Machine-learning estimates, not calculations

Compound & Space group & Case & Functional & Remark & Result \\
\hline
4H-SiC & P6₃mc & Li interstitial adjacent to a W atom occupying a Si lattice site (Liᵢ–W_Si) & ML-HSE06 & - & binding energy (positive if they attract) (between neutral defects) 1.47 eV \\
m-ZrO₂ & - & Ga atom occupying a Zr lattice site adjacent to a B atom occupying a Zr lattice site (Ga_Zr–B_Zr) & ML-HSE06 & shallow levels aren't counted & transition level above valence band (-2/-4) 5.2 eV \\
BN & F4̄3m & H interstitial adjacent to a Sn atom occupying a B lattice site (Hᵢ–Sn_B) & surrogate HSE06 & shallow levels aren't counted & transition level below conduction band (+2/0) 3.04 eV \\
β-Ga₂O₃ & C2/m & Cr interstitial adjacent to a Fe atom occupying a Ga lattice site (Crᵢ–Fe_Ga) & estimated HSE06 & shallow levels aren't counted & transition level below conduction band (+3/+2) 2.82 eV \\
HfO2 & Pca21 & interstitial H next to interstitial Mn & ML-HSE06 & - & binding energy (positive if they attract) (between neutral defects) 1.88 eV \\
Si & - & Ni interstitial adjacent to the Cr interstitial (Niᵢ–Crᵢ) & ML-predicted HSE06 & shallow levels aren't counted & transition level above valence band (+1/0) 1.06 eV \\
AlN & - & K interstitial adjacent to a La atom occupying an Al lattice site (Kᵢ–La_Al) & ML-HSE06 & - & binding energy (positive if they attract) (Fermi level at mid-gap) 0.26 eV \\
alpha-Al₂O₃ & - & Ni interstitial adjacent to a C atom occupying an Al lattice site (Niᵢ–C_Al) & surrogate HSE06 & shallow levels aren't counted & transition level above valence band (+1/0) 4.69 eV \\
GaN & - & S atom occupying a N lattice site adjacent to an As atom occupying a Ga lattice site (S_N–As_Ga) & ML-estimated HSE06 & - & binding energy (positive if they attract) (Fermi level at the valence band's top) -1.3 eV \\